Surrogate-model predictions

formula & symmetry & system & theory & remark & result \\
\hline
diamond-cubic silicon & - & Si-vacancy-assisted migration of Si-site Sc, +1 charge state & surrogate r2SCAN meta-GGA & - & migration barrier 2 eV \\
zinc-blende GaAs & F-43m & Nb on Ga's site next to O on As's site & surrogate HSE06 hybrid DFT & shallow levels aren't counted & transition level ε(+/-) measured from the VBM 0.97 eV \\
w-aluminum nitride & - & (Sr_Al–Fe_Al) defect complex & ML-predicted HSE06 hybrid DFT & - & binding energy (energy released on pairing) for Fermi level in the middle of the gap 0.24 eV \\
4H-silicon carbide & P6_3mc, #186 & (F_i–Mg_Si) defect complex & ML-predicted HSE06 hybrid DFT & - & binding energy (energy released on pairing) for Mg_Si^{2-} + F_i^{+} → (Mg_Si-F_i)^{-} 2.17 eV \\
wurtzite GaN & P63mc & Al on Ga's site next to As on Ga's site & ML-HSE06 hybrid DFT & - & binding energy (energy released on pairing) for neutral defects 0.06 eV \\
sphalerite (zinc sulfide) & - & (Si_Zn–Re_Zn) defect complex & ML-HSE06 hybrid DFT & - & binding energy (energy released on pairing) for Re_Zn^{0} + Si_Zn^{0} → (Re_Zn-Si_Zn)^{0} 0.56 eV \\
cubic Y2O3 & Ia-3 & Li on Y's site next to Li on Y's site & ML-HSE06 hybrid DFT & - & binding energy (energy released on pairing) for Fermi level at the conduction band minimum -0.91 eV \\
monoclinic HfO2 & P21/c & I on O's site next to interstitial N & surrogate HSE06 hybrid DFT & - & binding energy (energy released on pairing) for neutral defects 3.28 eV \\
zincblende indium phosphide & - & (Mn_In–Li_In) defect complex & ML-HSE06 hybrid DFT & - & binding energy (energy released on pairing) for Li_In^{2-} + Mn_In^{-} → (Li_In-Mn_In)^{3-} -0.58 eV \\
zincblende gallium phosphide & F-43m, #216 & vanadium interstitial paired with C replacing P & ML-HSE06 hybrid DFT & shallow levels aren't counted & transition level ε(0/-) measured from the VBM 2.12 eV \\
rhombohedral perovskite lanthanum aluminate & - & (v_O–Ga_La) defect complex & ML-predicted HSE06 hybrid DFT & - & binding energy (energy released on pairing) for Ga_La^{0} + v_O^{0} → (Ga_La-v_O)^{0} 0.72 eV \\
corundum (alumina) & - & (Be_i–La_Al) defect complex & ML-HSE06 hybrid DFT & - & binding energy (energy released on pairing) for La_Al^{0} + Be_i^{0} → (La_Al-Be_i)^{0} 0.36 eV \\